# Learned estimates of DFT results for possibly hypothetical materials (not first-principles results)

Calculations on a neutral S vacancy in Ba3LaAsTe2S in R3m (S-rich) with ML-r2SCAN+rVV10 yield a formation energy E<sub>f</sub> of 5.2 eV. Calculations on a neutral missing Cr atom (v<sub>Cr</sub>) in AuCr<sub>2</sub>Se<sub>4</sub> in Fd-3m (Cr-rich chemical potentials) with ML-r2SCAN yield a formation energy E<sub>f</sub> of 3.8 eV. Calculations on a neutral O vacancy in Rb3Y(BO3)2 in P-3m1 (O-rich) with ML-r2SCAN yield a formation energy E<sub>f</sub> of 6.5 eV. Calculations on a neutral O vacancy in Rb2OsO2Cl4 in I4/mmm (O-rich) with ML-r2SCAN yield a formation energy E<sub>f</sub> of 2.6 eV. With ML-r2SCAN, we obtain for a neutral missing Si atom (v<sub>Si</sub>) in SrInSi in P6<sub>3</sub>/mmc (Si-rich chemical potentials) a formation energy E<sub>f</sub> of 1.0 eV. Calculations on a neutral missing O atom (v<sub>O</sub>) in MgSi<sub>2</sub>O<sub>5</sub> in Ccc2 (O-rich chemical potentials) with ML-r2SCAN+U yield a formation energy E<sub>f</sub> of 5.6 eV. Calculations on a neutral missing Se atom (v<sub>Se</sub>) in Mg<sub>2</sub>SiSe<sub>4</sub> in Pnma (Se-rich chemical potentials) with ML-r2SCAN+rVV10 yield a formation energy E<sub>f</sub> of 2.7 eV. Calculations on a neutral missing Ga atom (v<sub>Ga</sub>) in GaIn<sub>3</sub>N<sub>4</sub> in Cm (Ga-rich chemical potentials) with ML-r2SCAN yield a formation energy E<sub>f</sub> of 6.0 eV. Calculations on a neutral missing Se atom (v<sub>Se</sub>) in SrSe<sub>3</sub> in P-42<sub>1</sub>m (Se-rich chemical potentials) with ML-r2SCAN+rVV10 yield a formation energy E<sub>f</sub> of 0.9 eV. Calculations on a neutral S vacancy in KYMg4Se4S2 in P-3m1 (S-rich) with ML-r2SCAN+rVV10 yield a formation energy E<sub>f</sub> of 5.2 eV. Calculations on a neutral missing Rh atom (Va<sub>Rh</sub>) in V<sub>3</sub>Co<sub>2</sub>Rh<sub>3</sub> in Cmcm (Rh-rich chemical potentials) with ML-r2SCAN yield a formation energy E<sub>f</sub> of 2.5 eV. With ML-r2SCAN, we obtain for a neutral missing Ba atom (v<sub>Ba</sub>) in Ba<sub>2</sub>RhInN in P4/mmm (Ba-rich chemical potentials) a formation energy E<sub>f</sub> of 2.3 eV. With ML-r2SCAN, we obtain for a neutral missing Zn atom (v<sub>Zn</sub>) in SrZnNiO<sub>3</sub> in Pmc2<sub>1</sub> (Zn-rich chemical potentials) a formation energy E<sub>f</sub> of 4.1 eV. With ML-r2SCAN, we obtain for a neutral missing Cu atom (v<sub>Cu</sub>) in Cu<sub>3</sub>NbSi<sub>4</sub> in I-42m (Cu-rich chemical potentials) a formation energy E<sub>f</sub> of 0.7 eV. Calculations on a neutral missing Au atom (v<sub>Au</sub>) in AuBe in P-3c1 (Au-rich chemical potentials) with ML-r2SCAN yield a formation energy E<sub>f</sub> of 1.4 eV. Calculations on a neutral missing O atom (v<sub>O</sub>) in Li<sub>3</sub>Ni<sub>2</sub>NbO<sub>6</sub> in C2/m (O-rich chemical potentials) with ML-HSE06 yield a formation energy E<sub>f</sub> of 5.4 eV. With ML-r2SCAN, we obtain for a neutral missing S atom (v<sub>S</sub>) in TiW<sub>7</sub>Se<sub>8</sub>S<sub>8</sub> in P3m1 (S-rich chemical potentials) a formation energy E<sub>f</sub> of 3.3 eV. Calculations on a neutral missing Y atom (v<sub>Y</sub>) in BaYSc<sub>4</sub>Te<sub>8</sub> in P2/m (Y-rich chemical potentials) with ML-r2SCAN yield a formation energy E<sub>f</sub> of 2.6 eV. Calculations on a neutral N vacancy in Hf2Ta2Zn3P4N4 in R-3m (N-rich) with ML-r2SCAN yield a formation energy E<sub>f</sub> of 3.1 eV. With ML-r2SCAN, we obtain for a neutral missing N atom (v<sub>N</sub>) in CaLa<sub>2</sub>N in P-3m1 (N-rich chemical potentials) a formation energy E<sub>f</sub> of 3.6 eV. With ML-r2SCAN+rVV10, we obtain for a neutral missing Ga atom (v<sub>Ga</sub>) in Ga<sub>2</sub>SbAs in I-42d (Ga-rich chemical potentials) a formation energy E<sub>f</sub> of 2.7 eV. With ML-r2SCAN, we obtain for a neutral missing Ir atom (v<sub>Ir</sub>) in Hf<sub>6</sub>Zr<sub>8</sub>Ge<sub>16</sub>Ir<sub>13</sub> in Pmmn (Ir-rich chemical potentials) a formation energy E<sub>f</sub> of 0.6 eV. Calculations on a neutral missing Co atom (v<sub>Co</sub>) in Ti<sub>2</sub>CoPtC in P4/mmm (Co-rich chemical potentials) with ML-r2SCAN yield a formation energy E<sub>f</sub> of 1.7 eV. Calculations on a neutral vacant nickel site in ErNi2Sn in Pnma, No. 62 (nickel chemical potential at its upper limit) with ML-r2SCAN yield a formation energy E<sub>f</sub> of 0.7 eV. With ML-r2SCAN, we obtain for a neutral missing Sm atom (v<sub>Sm</sub>) in LiPrSmRu in P4mm (Sm-rich chemical potentials) a formation energy E<sub>f</sub> of 2.7 eV. Calculations on a neutral missing Ge atom (v<sub>Ge</sub>) in Ge<sub>2</sub>TeSe in Pm (Ge-rich chemical potentials) with ML-r2SCAN yield a formation energy E<sub>f</sub> of -0.3 eV. Calculations on a neutral Ga vacancy in BaGaGe in P63/mmc (Ga-rich) with ML-r2SCAN yield a formation energy E<sub>f</sub> of 0.9 eV. With ML-r2SCAN, we obtain for a neutral missing Te atom (v<sub>Te</sub>) in Li<sub>2</sub>Mo<sub>3</sub>Te<sub>4</sub> in P-1 (Te-rich chemical potentials) a formation energy E<sub>f</sub> of 2.8 eV. Calculations on a neutral Ba vacancy in Ba4Zn2B20Ru3Au5 in Pm-3n (Ba-rich) with ML-r2SCAN yield a formation energy E<sub>f</sub> of 3.0 eV. With ML-r2SCAN+rVV10, we obtain for a neutral missing Ba atom (v<sub>Ba</sub>) in BaMg<sub>3</sub>CdTe<sub>5</sub> in P2<sub>1</sub>3 (Ba-rich chemical potentials) a formation energy E<sub>f</sub> of 6.3 eV. Calculations on a neutral missing S atom (v<sub>S</sub>) in Li<sub>2</sub>AlBS<sub>4</sub> in I-4 (S-rich chemical potentials) with ML-r2SCAN+rVV10 yield a formation energy E<sub>f</sub> of 4.1 eV. With ML-PBEsol, we obtain for a neutral In vacancy in Pd6Au3In in R-3m (In-rich) a formation energy E<sub>f</sub> of 3.0 eV.